Surrogate-model predictions for materials that may not exist (not first-principles results):

We ran ML-r2SCAN+rVV10 on CsGdCdO3 (Cmcm) (at 300 K) and found that its constant-volume heat capacity is 1.90 MJ/(m³ K).
When ScBiTeO6 (P321) (at 300 K) is calculated with ML-DFT (r2SCAN), the constant-volume heat capacity is 2.37 MJ/(m³ K).
We ran ML-DFT (r2SCAN) on Mn2HgSnTe4 (P-1) (at 300 K) and found that its constant-volume heat capacity is 1.30 MJ/(m³ K).
When CaCu3Ga2Nb2O12 (Pn-3) (at 300 K) is calculated with ML-DFT (r2SCAN), the constant-volume heat capacity is 3.08 MJ/(m³ K).